Estimates from a network trained on simulations (not first-principles results)

Task: estimate the ML-r2SCAN meta-GGA result for the (100) facet of tetragonal VPd$_4$Pt$_4$ [I4/mmm, No. 139].
Answer: E$_{vac}$ − E$_F$ 4.9 eV

Task: estimate the ML-r²SCAN+rVV10 with HSE06 band edges result for monolayer α-In2Se3 (octahedral In down) on Ru(10-10) (remark: this method failed a lab check).
Answer: E$_c$ − E$_F$ at the interface 0.0 eV

Task: estimate the ML-r2SCAN meta-GGA result for orthorhombic Sr$_6$P$_3$O [Cmc2$_1$, No. 36].
Answer: bulk modulus 36 GPa

Q: What does ML-r2SCAN meta-GGA give for rhombohedral Ca$_3$Cu$_8$Ag [R3m, No. 160]?
A: The bulk modulus is 84 GPa.

Q: What does ML-r2SCAN meta-GGA give for orthorhombic CdZnS$_2$ [Pmc2$_1$, No. 26]?
A: The electron effective mass m* is 0.19 m_e.

Task: estimate the ML-r²SCAN+rVV10 result for orthorhombic Cs$_4$F$_3$Br [Cmmm, No. 65].
Answer: electron effective mass m* 0.4 m_e

Q: What does ML-r2SCAN meta-GGA give for monoclinic Ba$_2$SbPd$_2$ [C2/c, No. 15]?
A: The plasma frequency is 1.9 eV.

Task: estimate the ML-r²SCAN+U result for In2MoO5 [P1].
Answer: hole effective mass 3.0 m_e